a-Al0.65Sr0.35O1.325 by ML-r2SCAN (remark: a learned potential made the glass) => static relative permittivity 9.8
a-Ga0.47Al0.27In0.17Zn0.09O1.455 by ML-r2SCAN (remark: a learned potential made the glass) => static relative permittivity 11.4
amorphous Si61Lu39 oxide by ML-r2SCAN (remark: a learned potential made the glass) => static relative permittivity 7.6
amorphous Sn71In19Zn10 oxide by ML-r2SCAN (remark: a learned potential made the glass) => static relative permittivity 15.0